Compound, Space group, Case, Method, Remark, Result
amorphous Si₀.₆₃Sr₀.₂₆Y₀.₁₁O₁.₆₉, -, -, an ML model of a learned potential, -, density 3.22 g/cm³
SnMoI₂O₂, No. 26, -, ML-DFT-HSE06, -, estimated band gap 0.82 eV
BaCdAsF, No. 129, -, ML-DFT-r2SCAN, -, static dielectric constant 17.1
MgNi3Ga2, P-3m1, (0001) surface, ML-DFT-r2SCAN, -, work function 3.79 eV
Ca₄La₃Sn₉Pt₃(111), No. 25, -, ML-DFT-r2SCAN, -, surface energy 0.81 J/m2
SbRu on top of amorphous HfO₂, -, -, ML-DFT-r2SCAN, a learned potential made the glass, unrelaxed work of separation 0.19 J/m²
In0.75Al0.25P0.8125Sb0.1875/In0.3125Al0.6875As0.5Sb0.5 on Al0.75Ga0.25Sb(001), -, -, ML-HSE06+SOC, this method failed a lab check, hole barrier from the first layer into the second -0.11 eV
AlCa on amorphous SiO2, -, -, ML-DFT-r2SCAN, a learned potential made the glass, unrelaxed work of separation 2.19 J/m²
amorphous Fe₀.₈₁B₀.₁₃Au₀.₀₆, -, -, ML-DFT-r2SCAN, a learned potential made the glass, formation energy 0.09 eV/atom
fcc sodium, -, dilute Zr solute, ML-DFT-r2SCAN, -, heat of solution from its element 1.60 eV
Cs3MoO3N, Pmn21, -, ML-DFT-r2SCAN, -, static dielectric constant 8.0
GaN covered by amorphous Y₀.₆Pr₀.₄O₁.₂₉N₀.₁₄, -, -, ML-r2SCAN with hybrid band edges, a learned potential made the glass; this method failed a lab check; 4f levels left out, electron barrier 1.22 eV